- crystalline Zr3BeC4 on Al2O3: ML-r²SCAN (remark: a learned potential made the glass) work of adhesion Wad for rigid separation 3.01 J/m^2
- crystalline MgNb on Al2O3, with 7 interfacial O atoms per nm²: ML-r²SCAN (remark: a learned potential made the glass) work of adhesion Wad for rigid separation 2.41 J/m^2
- AlSi on Al2O3, with 2 interfacial O atoms per nm²: ML-r²SCAN (remark: a learned potential made the glass) work of adhesion Wad for rigid separation 2.34 J/m^2
- FeZr on amorphous HfSiO4: ML-r²SCAN (remark: a learned potential made the glass) work of adhesion Wad for rigid separation 2.31 J/m^2
- crystalline Zr3TiC4 on amorphous ZrO2: ML-r²SCAN (remark: a learned potential made the glass) work of adhesion Wad for rigid separation 2.38 J/m^2
- crystalline MoSnN2 on ZrO2, with 7 interfacial O atoms per nm²: ML-r²SCAN (remark: a learned potential made the glass) work of adhesion Wad for rigid separation 3.29 J/m^2
- largely disordered Zr3Ti on ZrO2, with 7 interfacial O atoms per nm²: ML-r²SCAN (remark: a learned potential made the glass) work of adhesion Wad for rigid separation 3.37 J/m^2
- Ir3Zr on HfO2: ML-r²SCAN (remark: a learned potential made the glass) work of adhesion Wad for rigid separation 2.96 J/m^2
- InZr on ZrO2, with 4.5 interfacial O atoms per nm²: ML-r²SCAN (remark: a learned potential made the glass) work of adhesion Wad for rigid separation 3.59 J/m^2
- AlAu on amorphous SiO2: ML-r²SCAN (remark: a learned potential made the glass) work of adhesion Wad for rigid separation 0.65 J/m^2
- TiZn on Al2O3, with 4.5 interfacial O atoms per nm²: ML-r²SCAN (remark: a learned potential made the glass) work of adhesion Wad for rigid separation 2.61 J/m^2
- IrSc on amorphous ZrO2: ML-r²SCAN (remark: a learned potential made the glass) work of adhesion Wad for rigid separation 3.91 J/m^2
- crystalline TaWN2 on ZrO2: ML-r²SCAN (remark: a learned potential made the glass) work of adhesion Wad for rigid separation 1.37 J/m^2
- crystalline Nb3TiC4 on Al2O3, with 7 interfacial O atoms per nm²: ML-r²SCAN (remark: a learned potential made the glass) work of adhesion Wad for rigid separation 1.84 J/m^2
- Hf3Ni on amorphous Al2O3 with 2 O/nm² between them: ML-r²SCAN (remark: a learned potential made the glass) work of adhesion Wad for rigid separation 3.43 J/m^2
- Al3Y on HfO2: ML-r²SCAN (remark: a learned potential made the glass) work of adhesion Wad for rigid separation 2.20 J/m^2